ML-r2SCAN+rVV10 predicts that Bi7VIn24O48 (space group Cm, No. 8) has a V/N of 14 Å³/atom.

ML-r2SCAN meta-GGA predicts that Ba3Si4P6 (space group P21/m) has a V/N of 24 Å³/atom.

ML-r2SCAN meta-GGA predicts that LaAl5CuIr (space group Amm2, No. 38) has a V/N of 18 Å³/atom.

ML-r2SCAN meta-GGA gives BaAuAl (space group P213) a V/N of 29 Å³/atom.